Estimates, from a fitted model

ML-estimated Hill shear modulus [gigapascals]:
orthorhombic Sb0.8Bi1.2TeO5 (space group Aem2, #39): 30
orthorhombic Ca0.99Ba0.01ZrO3 (space group Pnma, #62): 90
Gd(Fe2B)6: 110
dinickel germanide: 49
Au3Sn: 21
GdNiO: 54
nickel(II) hydride: 60
LaRh13 (space group Fm-3c): 110
cobalt(II) hydride: 67
Cr2BS: 110
MgPt2: 64
I2O7: 24
Y2Te3: 22
Mo2ZnB2: 150
Ca0.01Y0.99CrO3: 110
SrCe2SiSb2As2: 28